Compound  Functional  Remark  Electron barrier [eV]
TiAl(110) contact to SrCaGe(100)  ML-r2SCAN+rVV10 with HSE06 band edges  this method failed a lab check  0.36
ZrSiSe(001) contact to MgTe$_2$O$_5$(001)  ML-r2SCAN+rVV10 with HSE06 band edges  this method failed a lab check  2.63